Rough figures, taken from calculations and perturbed at random

- monoclinic HfO$_{2}$, complex of a substitutional N impurity at the O site and a substitutional C impurity at the O site: approximate HSE06 (remark: a level of C_O–N_O may be missing) binding energy E$_{b}$ for (C$_\text{O}$-N$_\text{O}$)$^{2+}$ formed from C$_\text{O}^{3+}$ + N$_\text{O}^{-}$ (energy released on pairing) 2.88 eV
- hexagonal GaN, complex of a substitutional O impurity at the N site and a substitutional Li impurity at the Ga site: approximate HSE06 (0/−) CTL above the VBM 0.57 eV